Estimates from a network trained on simulations for known or invented materials (not first-principles results):

GaSiS3 in P-31m was studied in ML-r2SCAN+rVV10, where its elastic modulus equals 53 GPa.
Within ML-r²SCAN, AgCu2GaTe4 in #5 is found to have an elastic modulus of 31.8 GPa.
Within ML-r²SCAN, Ti11AlB24 in #166 is found to have an elastic modulus of 564 GPa.
Within ML-r²SCAN, Na6NiSn4 in P63mc is found to have an elastic modulus of 32.7 GPa.
In4Sc14Te21 in #12 was studied in ML-r²SCAN, where its elastic modulus equals 51 GPa.
Sr2In11Cu3Ni2 in Pma2 was studied in ML-PBEsol, where its elastic modulus equals 87 GPa.
RaBe2H6 in #15 was studied in ML-r²SCAN, where its elastic modulus equals 58 GPa.
Within ML-r2SCAN+U, Ba3Mn2PtO9 in #166 is found to have an elastic modulus of 147 GPa.
ZrTi4SiO12 in P-3m1 was studied in ML-r2SCAN+rVV10, where its elastic modulus equals 201 GPa.
Within ML-r²SCAN, Na6Ca4(O2)(MoO4)6 in #1 is found to have an elastic modulus of 59 GPa.
LaCoO(AsO4) in #2 was studied in ML-r²SCAN, where its elastic modulus equals 99 GPa.
NaTi2As2O in #59 was studied in ML-r²SCAN, where its elastic modulus equals 80 GPa.
Within ML-r²SCAN, Cu5Al8 in #87 is found to have an elastic modulus of 144 GPa.
Within ML-r2SCAN+rVV10, C12H18Ge2CuN6 in #4 is found to have an elastic modulus of 13.5 GPa.
Within ML-r2SCAN+rVV10, Ga3ZrN2 in #194 is found to have an elastic modulus of 168 GPa.
Within ML-r2SCAN+D4, Ti3As2Se3S6 in P31m is found to have an elastic modulus of 46.2 GPa.